Surrogate-model predictions for possibly hypothetical materials (not simulated directly)

With ML-r2SCAN+rVV10, we obtain for bilayer Ta2AgS4 (remark: this method failed a lab check) an energy per unit area required to separate the layers of 0.404 J/m².
Calculations on BL VSTe₃ with ML-r2SCAN+rVV10 (remark: this method failed a lab check) yield an energy per unit area required to separate the layers of 0.332 J/m².
With ML-r2SCAN+rVV10, we obtain for bilayer SnO3Cu (remark: this method failed a lab check) an energy per unit area required to separate the layers of 0.419 J/m².
With ML-r2SCAN+rVV10, we obtain for BL ThS₂ (remark: this method failed a lab check) an energy per unit area required to separate the layers of 0.353 J/m².
Calculations on BL Mn(OH)₂ with ML-r2SCAN+rVV10 (remark: this method failed a lab check) yield an energy per unit area required to separate the layers of 0.568 J/m².
With ML-r2SCAN+rVV10, we obtain for BL NbTe₂Br₂ (remark: this method failed a lab check) an energy per unit area required to separate the layers of 0.239 J/m².
Calculations on BL LiMo₂O₂Cl₆ with ML-r2SCAN+rVV10 (remark: this method failed a lab check) yield an energy per unit area required to separate the layers of 0.217 J/m².
With ML-r2SCAN+rVV10, we obtain for BL PtTe₃ (remark: this method failed a lab check) an energy per unit area required to separate the layers of 0.497 J/m².
Calculations on bilayer MnGeI3 with ML-r2SCAN+rVV10 (remark: this method failed a lab check) yield an energy per unit area required to separate the layers of 0.210 J/m².
With ML-r2SCAN+rVV10, we obtain for BL TiNbTe₄ (remark: this method failed a lab check) an energy per unit area required to separate the layers of 0.371 J/m².
With ML-r2SCAN+rVV10, we obtain for BL CoNiSe₄ (remark: this method failed a lab check) an energy per unit area required to separate the layers of 0.686 J/m².
Calculations on BL Nb₃TeI₇ with ML-r2SCAN+rVV10 (remark: this method failed a lab check) yield an energy per unit area required to separate the layers of 0.259 J/m².
With ML-r2SCAN+rVV10, we obtain for BL CuS₂I (remark: this method failed a lab check) an energy per unit area required to separate the layers of 0.274 J/m².
Calculations on BL Ni₂PTe₂ with ML-r2SCAN+rVV10 (remark: this method failed a lab check) yield an energy per unit area required to separate the layers of 0.361 J/m².
Calculations on BL YSi₃ with ML-r2SCAN+rVV10 (remark: this method failed a lab check) yield an energy per unit area required to separate the layers of 0.398 J/m².
Calculations on bilayer PbAs2Se4 with ML-r2SCAN+rVV10 (remark: this method failed a lab check) yield an energy per unit area required to separate the layers of 0.323 J/m².
With ML-r2SCAN+rVV10, we obtain for bilayer ZnI2 (remark: this method failed a lab check) an energy per unit area required to separate the layers of 0.189 J/m².
With ML-r2SCAN+rVV10, we obtain for BL TaS₃ (remark: this method failed a lab check) an energy per unit area required to separate the layers of 0.345 J/m².
With ML-r2SCAN+rVV10, we obtain for BL TiSe₂ (remark: this method failed a lab check) an energy per unit area required to separate the layers of 0.329 J/m².
With ML-r2SCAN+rVV10, we obtain for BL ThTe₃ (remark: this method failed a lab check) an energy per unit area required to separate the layers of 0.294 J/m².
With ML-r2SCAN+rVV10, we obtain for BL InSe (remark: this method failed a lab check) an energy per unit area required to separate the layers of 0.240 J/m².
Calculations on BL MgAl₂Se₄ with ML-r2SCAN+rVV10 (remark: this method failed a lab check) yield an energy per unit area required to separate the layers of 0.234 J/m².
With ML-r2SCAN+rVV10, we obtain for BL MnLaP₂Se₆ (remark: this method failed a lab check) an energy per unit area required to separate the layers of 0.263 J/m².
With ML-r2SCAN+rVV10, we obtain for BL RhTe (remark: this method failed a lab check) an energy per unit area required to separate the layers of 0.690 J/m².